ML estimates for known or invented materials (not calculations).

ML-r2SCANh predicts that Ag47BiS24 (space group Amm2) (remark: without LO-TO splitting) has a highest Γ-point phonon frequency of 331 cm-1.
ML-r2SCAN+rVV10 gives monoclinic SnMgAsP (space group Cc, #9) (remark: without LO-TO splitting) a highest Γ-point phonon frequency of 352 cm-1.
ML-r2SCAN meta-GGA gives GaFeAs2PtS5 (space group Pnma) (remark: without LO-TO splitting) a highest Γ-point phonon frequency of 423 cm-1.
ML-PBEsol+U predicts that trigonal WTiNiO$_{6}$ (space group P$\bar{3}$1c, #163) (remark: without LO-TO splitting) has a highest Γ-point phonon frequency of 813 cm-1.